Properties predicted by machine learning for materials that may not exist

an ML model of a learned potential run on amorphous Y49Ta43S8 oxide finished: density = 6.09 g/cm³
ML-r²SCAN+rVV10 with HSE06 band edges run on orthorhombic Cu₃Sn(001)/tetragonal Ba₂OTe(001) interface (remark: this method failed a lab check) finished: electron barrier = 0.94 eV